ML estimates for materials that may not exist (not simulated directly)

crystal	method	free energy of segregation to grain boundaries [eV]
Co with Mg in solid solution (850 K)	ML-r2SCAN	-0.51
Nb in Pd at 450 K	ML-r2SCAN	-0.11
C in hcp Co at 650 K	ML-r2SCAN	-0.55
Mo with K in solid solution (900 K)	ML-r2SCAN	-2.24
Mg in Ag at 700 K	ML-r2SCAN	-0.13
Ru with Sn in solid solution (600 K)	ML-r2SCAN	-0.70
Cu with Li in solid solution (850 K)	ML-r2SCAN	-0.23
Mo with Ba in solid solution (700 K)	ML-r2SCAN	-2.53
Al with Re in solid solution (900 K)	ML-r2SCAN	-0.29
Al with Ta in solid solution (500 K)	ML-r2SCAN	-0.32
Ag with Zr in solid solution (500 K)	ML-r2SCAN	-0.16
Ni with Ti in solid solution (550 K)	ML-r2SCAN	-0.41